Properties predicted by machine learning:

Calculations on the (100) surface of SePtBi (Pnma) with ML-DFT (r2SCAN) yield a workfunction of 4.5 eV. With ML-r2SCAN+rVV10, we obtain for Sc3P2Te (P63/mmc) a modulus of elasticity in shear of 65 GPa. Calculations on SrBi2B4O10 (P-1) with ML-DFT (r2SCAN) yield an optical dielectric constant calculated with r2SCAN of 3.6. Calculations on TiNi2Ga on BAs(001) with ML-DFT (r2SCAN) yield a γ_int of 0.9 J/m^2. With ML-r2SCAN+rVV10, we obtain for amorphous 62.8Nb2O5–14.2Ta2O5–23ZrO2 (mol%) (remark: a learned potential made the glass) a Young's modulus (Y) of 75 GPa. With ML-r2SCAN+rVV10, we obtain for Zn3P4H19C18N7O14 (I-42m) a predicted band gap of 4.2 eV. Calculations on amorphous La71Si29 oxide with ML-DFT (r2SCAN) (remark: a learned potential made the glass) yield a formation energy E_f of -3.5 eV/atom. Calculations on ScMgRuPd (F-43m) with ML-DFT (r2SCAN) yield an intraband plasma frequency of 5.3 eV. Calculations on the point defect Dy_Ca in Ca3ZrSi2O9 (P21/c) with ML-hybrid DFT (HSE06) (remark: further charges may be stable; 4f levels left out) yield a trap level E_t − E_v (+1/0) of 5.4 eV. With ML-r2SCAN+U and HSE06, we obtain for Al2Cr3RhO9 (Cm) a high-frequency dielectric constant of 4.6. With ML-r2SCAN+rVV10, we obtain for Ba2BiSb2 (Immm) a heat of formation of -1.0 eV/atom. Calculations on Ga4Au2In (C2/m) with ML-DFT (r2SCAN) yield a heat of formation of -0.1 eV/atom.